Rough figures, taken from calculations and perturbed at random

2H-WS2 [P6_3/mmc, no. 194], vacancy-niobium pair (Va_W–Nb_W) by approximate HSE06 => E_bind ((Nb_W–Va_W)[2-] formed from Nb_W[-] + Va_W[-], > 0 is attractive) 0.05 eV
InGaZnO4 [P2/m, no. 10], oxygen–gallium divacancy (Va_O–Va_Ga), compositionally ordered alloy by approximate HSE06 => transition level ε(0/-) measured from the VBM 1.59 eV
zinc-blende AlAs [F-43m, no. 216], interstitial boron (B_i) diffusion, q = +1 by approximate HSE06 => migration barrier for 3D percolation 0.39 eV
monoclinic HfO2 [P2_1/c, no. 14], nitrogen-magnesium pair (N_O–Mg_Hf) by approximate HSE06 => E_bind ((Mg_Hf–N_O)[2+] formed from Mg_Hf[0] + N_O[2+], > 0 is attractive) 3.55 eV
zircon-type HfSiO4, fluorine-boron pair (F_O–B_Si) by approximate HSE06 (remark: the host may rearrange around F_O(-1)) => E_bind ((B_Si–F_O)[2-] formed from B_Si[-] + F_O[-], > 0 is attractive) 0 eV
molybdenite (MoS2) [P6_3/mmc, no. 194], titanium-phosphorus pair (Ti_Mo–P_S) by approximate HSE06 (remark: P_S–Ti_Mo(-3) may not be converged) => E_bind (EF at the CBM, > 0 is attractive) -1.25 eV
α-quartz SiO2 [P3_221, no. 154], sulfur-nitrogen pair (S_O–N_O) by approximate HSE06 (remark: the host may rearrange around N_O–S_O(+3); N_O–S_O(+3) may not be converged; S_O(+2) may not be converged; the host may rearrange around S_O(+2)) => E_bind (EF at the VBM, > 0 is attractive) 1.9 eV
monoclinic ZrO2 [P21/c], Ga on Zr's site next to Y on Zr's site by approximate HSE06 (remark: the host may rearrange around Ga_Zr–Y_Zr(0)) => E_bind (neutral pair from neutral constituents, > 0 is attractive) 1.53 eV